ML estimates for possibly hypothetical materials (not simulated directly).

With ML-r²SCAN+rVV10, we obtain for amorphous Si-Al-O-N (cation ratio Si:Al = 96:4, N/(N+O) = 0.13) (remark: a learned potential made the glass) a mean coordination of the cations of 3.98.

Calculations on amorphous Zn83W13In4 oxide with ML-r²SCAN+rVV10 (remark: a learned potential made the glass) yield a mean coordination of the cations of 4.42.

With ML-r²SCAN+rVV10, we obtain for amorphous Te30Y29Ti22Hf19 oxide (remark: a learned potential made the glass) a mean coordination of the cations of 5.60.

With ML-r²SCAN+rVV10, we obtain for amorphous Al-Si-B-O-N (cation ratio Al:Si:B = 62:29:9, N/(N+O) = 0.05) (remark: a learned potential made the glass) a mean coordination of the cations of 4.22.